Y7Hg2Te2 (104) surface (I4/mmm, tetragonal); ML-DFT (r2SCAN); workfunction: 3.27 eV
LiMg6Ga3 (P63mc), (11-20) surface; ML-DFT (r2SCAN); workfunction: 3.65 eV